Meanwhile, the ML-estimated Debye temperature of LuCu2B2C is 311 K.